Output of a DFT surrogate for real and hypothetical materials

Within ML-r2SCAN + spin-orbit coupling, monoclinic Ba5 Fe5 O13 (space group C2, No. 5) is found to have a conduction-band spin splitting Δ<sub>c</sub> of 0 meV.
tetragonal Hg3 Mg1 Pd2 S8 (space group P4<sub>1</sub>22, No. 91) was studied in ML-r2SCAN + spin-orbit coupling, where its conduction-band spin splitting Δ<sub>c</sub> equals 0 meV.
LiH3F4 (space group Immm) was studied in ML-r2SCAN + spin-orbit coupling, where its conduction-band spin splitting Δ<sub>c</sub> equals 0 meV.
monoclinic As1 Ba6 N1 P2 (space group P2<sub>1</sub>/c, No. 14) was studied in ML-r2SCAN + spin-orbit coupling, where its conduction-band spin splitting Δ<sub>c</sub> equals 0 meV.
Within ML-r2SCAN + spin-orbit coupling, monoclinic Ge15 H8 N2 O1 Se1 (space group P2<sub>1</sub>, No. 4) is found to have a conduction-band spin splitting Δ<sub>c</sub> of 1 meV.
tetragonal Hg1 Mg2 Se2 Te3 V1 (space group I-4m2, No. 119) was studied in ML-r2SCAN + spin-orbit coupling, where its conduction-band spin splitting Δ<sub>c</sub> equals 0 meV.
tetragonal Ba2 O25 Pa7 Sn2 Tl1 (space group P-42m, No. 111) was studied in ML-r2SCAN + spin-orbit coupling, where its conduction-band spin splitting Δ<sub>c</sub> equals 0 meV.
triclinic H11 Nb3 O4 Si8 Zn1 (space group P-1, No. 2) was studied in ML-r2SCAN + spin-orbit coupling, where its conduction-band spin splitting Δ<sub>c</sub> equals 0 meV.
Within ML-r2SCAN + spin-orbit coupling, tetragonal Fr2 Ga9 Na1 (space group I-4m2, No. 119) is found to have a conduction-band spin splitting Δ<sub>c</sub> of 7 meV.
monoclinic Na1 O4 Sr1 V1 (space group P2<sub>1</sub>/m, No. 11) was studied in ML-r2SCAN + spin-orbit coupling, where its conduction-band spin splitting Δ<sub>c</sub> equals 0 meV.
monoclinic Hg1 Rb6 S8 Zn2 Zr1 (space group C2/m, No. 12) was studied in ML-r2SCAN + spin-orbit coupling, where its conduction-band spin splitting Δ<sub>c</sub> equals 0 meV.
Within ML-r2SCAN + spin-orbit coupling, tetragonal Ca1 O9 Sn2 Zr2 (space group I4<sub>1</sub>md, No. 109) is found to have a conduction-band spin splitting Δ<sub>c</sub> of 0 meV.
monoclinic As8 Cu3 K15 Rb5 Te1 (space group Pc, No. 7) was studied in ML-r2SCAN + spin-orbit coupling, where its conduction-band spin splitting Δ<sub>c</sub> equals 0 meV.
monoclinic K2 Li2 O4 Th1 (space group C2/m, No. 12) was studied in ML-r2SCAN + spin-orbit coupling, where its conduction-band spin splitting Δ<sub>c</sub> equals 0 meV.
Within ML-r2SCAN + spin-orbit coupling, orthorhombic Cu1 Sc1 Se3 Sr1 (space group Cmcm, No. 63) is found to have a conduction-band spin splitting Δ<sub>c</sub> of 0 meV.
C16H22P8O (space group C2) was studied in ML-r2SCAN + spin-orbit coupling, where its conduction-band spin splitting Δ<sub>c</sub> equals 0 meV.
Within ML-r2SCAN + spin-orbit coupling, ScH2Br (space group R-3m) is found to have a conduction-band spin splitting Δ<sub>c</sub> of 0 meV.
orthorhombic Cl1 In1 O1 (space group Pmmn, No. 59) was studied in ML-r2SCAN + spin-orbit coupling, where its conduction-band spin splitting Δ<sub>c</sub> equals 0 meV.
monoclinic Bi4 O9 Sb2 (space group C2/c, No. 15) was studied in ML-r2SCAN + spin-orbit coupling, where its conduction-band spin splitting Δ<sub>c</sub> equals 0 meV.
triclinic As4 Se1 Te3 W2 (space group P-1, No. 2) was studied in ML-r2SCAN + spin-orbit coupling, where its conduction-band spin splitting Δ<sub>c</sub> equals 0 meV.
rhombohedral Al1 F6 Ga1 (space group R-3, No. 148) was studied in ML-r2SCAN + spin-orbit coupling, where its conduction-band spin splitting Δ<sub>c</sub> equals 0 meV.
BaSrBeTeO6 (space group F-43m) was studied in ML-r2SCAN + spin-orbit coupling, where its conduction-band spin splitting Δ<sub>c</sub> equals 0 meV.
Ge8H8Mg2N6O11Zn (space group P-1) was studied in ML-r2SCAN + spin-orbit coupling, where its conduction-band spin splitting Δ<sub>c</sub> equals 0 meV.
monoclinic Ge1 N4 O12 (space group P2<sub>1</sub>/c, No. 14) was studied in ML-r2SCAN + spin-orbit coupling, where its conduction-band spin splitting Δ<sub>c</sub> equals 0 meV.
C20O16S2 (space group P21) was studied in ML-r2SCAN + spin-orbit coupling, where its conduction-band spin splitting Δ<sub>c</sub> equals 0 meV.
Within ML-r2SCAN + spin-orbit coupling, cubic Li3 P1 Se4 (space group I-43m, No. 217) is found to have a conduction-band spin splitting Δ<sub>c</sub> of 0 meV.
rhombohedral Cl1 Ra2 Sb1 (space group R-3m, No. 166) was studied in ML-r2SCAN + spin-orbit coupling, where its conduction-band spin splitting Δ<sub>c</sub> equals 0 meV.
Within ML-r2SCAN + spin-orbit coupling, trigonal Ba1 F6 Na1 Tl1 (space group P-31c, No. 163) is found to have a conduction-band spin splitting Δ<sub>c</sub> of 0 meV.
Within ML-r2SCAN + spin-orbit coupling, monoclinic O6 S1 Zn7 (space group C2, No. 5) is found to have a conduction-band spin splitting Δ<sub>c</sub> of 0 meV.
rhombohedral Cl6 Fr1 La1 Na2 (space group R3, No. 146) was studied in ML-r2SCAN + spin-orbit coupling, where its conduction-band spin splitting Δ<sub>c</sub> equals 14 meV.
rhombohedral Dy1 Lu1 Ra1 Te4 (space group R3m, No. 160) was studied in ML-r2SCAN + spin-orbit coupling, where its conduction-band spin splitting Δ<sub>c</sub> equals 0 meV.
monoclinic C<sub>8</sub>H<sub>14</sub>Cl<sub>2</sub>Cu<sub>2</sub>N<sub>4</sub>Po<sub>2</sub> (space group P2<sub>1</sub>/c, No. 14) was studied in ML-r2SCAN + spin-orbit coupling, where its conduction-band spin splitting Δ<sub>c</sub> equals 0 meV.